# Values estimated by a neural network (not simulated directly)

O migration by the interstitial mechanism in Ba3Rh2HfO9 (P-3m1) (path: the easiest) was studied in ML-r2SCAN on a learned potential's paths, where its migration barrier equals 1.0 eV.

Au vacancy diffusion in orthorhombic TaNb₂Au (Ama2, no. 40) (path: the easiest) was studied in ML-r2SCAN on a learned potential's paths, where its migration barrier equals 1.8 eV.

Within ML-r2SCAN on a learned potential's paths, C vacancy diffusion in cubic TiC (Fm-3m, no. 225) (path: the easiest) is found to have a migration barrier of 4.4 eV.

Within ML-r2SCAN+rVV10 on a learned potential's paths, migration of the Rb interstitial in monoclinic Rb₁₀ErIn₃Se₉S₂ (C2/c, no. 15) (ion charge: 1, path: the easiest) is found to have a migration barrier of 0.3 eV.

Cu vacancy diffusion in orthorhombic LiAl₃CuSb₃O₁₄ (Pna2₁, no. 33) (ion charge: 2, path: the easiest) was studied in ML-r2SCAN on a learned potential's paths, where its migration barrier equals 2.4 eV.

Within ML-r2SCAN on a learned potential's paths, migration of the In interstitial in hexagonal In₂Al (P6₃/mmc, no. 194) (path: the easiest) is found to have a migration barrier of 0.0 eV.

Hg vacancy diffusion in rhombohedral Na₃HgBi (R3m, no. 160) (ion charge: 3, path: the easiest) was studied in ML-r2SCAN on a learned potential's paths, where its migration barrier equals 0.7 eV.

Within ML-r2SCAN+rVV10 on a learned potential's paths, O vacancy diffusion in Ruddlesden-Popper SrGd₂Al₂O₇ (ion charge: -2, path: the easiest) is found to have a migration barrier of 0.6 eV.

Within ML-r2SCAN+rVV10 on a learned potential's paths, migration of the S interstitial in cubic Ba₃SnS (Pm-3m, no. 221) (path: the easiest) is found to have a migration barrier of 0.7 eV.

Nb migration by the interstitial mechanism in Nb5Ge3 (P63/mcm) (path: the easiest) was studied in ML-r2SCAN on a learned potential's paths, where its migration barrier equals 0.5 eV.

O migration by the vacancy mechanism in LaAlO3 (Pnma) (charge: -2, path: the easiest) was studied in ML-r2SCAN on a learned potential's paths, where its migration barrier equals 0.5 eV.

Within ML-r2SCAN on a learned potential's paths, Sn vacancy diffusion in tetragonal BaMo₄Sn₆ (P4/mmm, no. 123) (path: the easiest) is found to have a migration barrier of 0.9 eV.

Within ML-r2SCAN+U on a learned potential's paths, migration of the Ac interstitial in monoclinic AcBiO₃ (P2₁/c, no. 14) (ion charge: 2, path: the easiest) is found to have a migration barrier of 1.1 eV.

Sr vacancy diffusion in cubic SrSnO₃ (Pm-3m, no. 221) (ion charge: 2, path: the easiest) was studied in ML-HSE06 on a learned potential's paths, where its migration barrier equals 3.5 eV.

Within ML-r2SCAN on a learned potential's paths, Pd migration by the vacancy mechanism in Pd4GaBi5 (C2/m) (path: the easiest) is found to have a migration barrier of 1.0 eV.

O vacancy diffusion in rhombohedral CaZnO₂ (R-3m, no. 166) (ion charge: -2, path: the easiest) was studied in ML-HSE06 on a learned potential's paths, where its migration barrier equals 0.7 eV.